Machine-learning estimates, not calculations

surrogate HSE06 gives an extra Ni atom between lattice sites directly beside one Co atom in an interstitial position in monoclinic HfO2 in P21/c a binding energy (positive if they attract) (Co_i(-1) + Ni_i(-2) → Co_i–Ni_i(-3)) of 0.35 eV.
surrogate HSE06 predicts that a nearest-neighbor pair of substitutional Cd on the In sublattice and an Al_In substitution in zinc-blende InP has a Fermi-level-dependent binding energy at mid-gap of 0.01 eV.
surrogate HSE06 gives the Li_i defect and one Cl atom in an interstitial position on neighbouring sites in monoclinic Ga2O3 (remark: shallow levels aren't counted) a transition level below conduction band (+2/+1) of 1.78 eV.
surrogate HSE06 predicts that the Ge_Ga-Ta_Ga pair in zinc-blende GaSb has a charge-neutral pair binding energy of 0.03 eV.